Estimated by a model fitted to DFT

We ran ML-predicted HSE06 on one Ge atom in place of a host Ti atom and substitutional Ga on the Ti site side by side in rutile TiO2 and found that its pair binding energy for a Fermi level at mid-gap is -0.04 eV. We ran ML-predicted HSE06 on Ba substituting for Zr and Y on the Zr sublattice on neighbouring sites in monoclinic ZrO2 (space group P21/c) and found that its binding energy (positive if they attract) (Ba_Zr(0) + Y_Zr(-1) → Ba_Zr–Y_Zr(-1)) is 0.31 eV. We ran ML-HSE06 on a Si_Hf substitution beside Se replacing an O atom in monoclinic HfO2 (space group P21/c) (remark: shallow levels aren't counted) and found that its transition level below conduction band (+8/+6) is 5.38 eV. When Be substituting for Ge directly beside the Al-on-Ge substitution in germanium is calculated with surrogate HSE06, the energy lowering upon pairing, Al_Ge(-1) + Be_Ge(-2) + h⁺ → Al_Ge–Be_Ge(-2) is -0.45 eV. When Mg on Si's site next to interstitial Cl in 4H-SiC (space group P63mc) is calculated with surrogate HSE06 (remark: shallow levels aren't counted), the distance of the +1/0 level below the conduction band is 2.66 eV. We ran ML-estimated HSE06 on Mg on In's site next to Nb on In's site in ZB InP (remark: shallow levels aren't counted) and found that its energy of the +1/0 transition above the valence band top is 1.03 eV. We ran ML-predicted HSE06 on Mg occupying one Hf site paired with substitutional S on the O site at nearest-neighbour distance in HfZrO4 (space group Pc) (an ordered alloy) and found that its binding energy (Fermi level at the host's own trapped hole's level) is 1.82 eV. We ran estimated DFT (r2SCAN) on migration of the vanadium interstitial in Al1 As1 (space group #216) (zinc-blende, charge state +3) and found that its migration barrier is 1.5 eV. We ran surrogate HSE06 on a single B atom replacing W directly beside Re occupying one W site in bulk 2H-WS2 and found that its binding energy of the 0 complex is 0.47 eV. When Ta migration by the vacancy mechanism in AlN (space group P63mc) (wurtzite, on Al's site, paired with a vacancy of Al, charge -1) is calculated with surrogate HSE06, the energy barrier for diffusion (excluding formation) is 2.94 eV. We ran estimated HSE06 on Cr(i) [+1] in YF3 (orthorhombic) and found that its rate-limiting migration barrier is 1.32 eV. We ran surrogate HSE06 on a single B atom replacing Si with the Ga-on-Si substitution as its nearest neighbour in beta-Si3N4 and found that its binding energy associated with B_Si(0) + Ga_Si(-1) → B_Si–Ga_Si(-1) is 0.31 eV.